Cu3HgZn2GaInTe8 (space group P222) by ML-HSE06 => E<sub>form</sub> -0.38 eV/atom